interface of β-Ga1.75Al0.25O3 with β-In0.5Al0.5GaO3, strained to β-Al0.5Ga1.5O3 (010) / an ML model of a dielectric-dependent hybrid with spin–orbit coupling (remark: this method failed a lab check) / hole barrier from the first layer into the second -0.23 eV
SrZr0.25Ti0.75O3/SrTiO3 on SrTiO3(001) / an ML model of a dielectric-dependent hybrid with spin–orbit coupling (remark: this method failed a lab check) / hole barrier from the first layer into the second -0.29 eV